ML-r²SCAN with HSE06 band edges gives a TaMoN contact to ZnO(000-1) (remark: this method failed a lab check) an electron barrier height of 0.15 eV.